Estimates, from a fitted model

Columns: ML-estimated band gap [electron volts]; ML-estimated Young's modulus [GPa]
SrHoCuS3: 2.51 85
NaCa$_{1.99}$Sr$_{0.01}$TiSi$_2$O$_8$F: 4.19 123
gadolinium nickel oxide Gd$_2$NiO$_4$: 3.54 177
Cu2FeB0.04Si0.96S4: 2.13 87
K4CoAuO5: 1.70 46.2
copper indium chromium sulfide Cu$_{0.892}$In$_{5.443}$Cr$_{0.06}$S$_{7.605}$ (P$\bar{4}$2m, No. 111): 1.53 52
Sm$_2$TeCl$_4$: 2.90 55
CaCl$_5$Dy: 6.26 32.6
Ba$_2$In$_{0.94}$Cr$_{0.06}$O$_3$Br: 2.92 79
SbTeP: 0.74 51
SiAg$_2$Te$_3$ (Imm2, No. 44): 0.81 34.2
Zn$_{0.99}$B$_{0.01}$O: 3.29 119
sodium silver antimonide Na$_{0.4}$Ag$_{0.6}$Sb: 0.56 33.0
CaSbS$_3$: 1.85 48.5
CuSbP$_2$S$_{5.9}$Se$_{0.1}$ (P$\bar{1}$, No. 2): 1.68 37.4
Sn$_3$MoS$_4$O (P6$_3$mc, No. 186): 1.31 46.0